Estimated by a model fitted to DFT

{"formula": "P63/mmc PtSb(10-11) on P6322 Ni3N(0001)", "xc": "estimated r2SCAN+rVV10", "ideal work of separation (W_sep) [J m-2]": 3.01}
{"formula": "P4/mmm MnPd(001) on Fm-3m Cu(111)", "xc": "estimated r2SCAN+rVV10", "ideal work of separation (W_sep) [J m-2]": 3.04}